Surrogate-model predictions

Q: What does ML-estimated r2SCAN+rVV10 give for Bi3Se4(0001) on a NdGa2(10-11) substrate?
A: The work of separation W_sep is 1.44 J/m^2.

Q: What does ML-estimated r2SCAN+rVV10 give for Mo(110) bonded to SnO2(101) (remark: this method failed a lab check: a work of adhesion's change between two substrates)?
A: The work of separation W_sep is 3.83 J/m^2.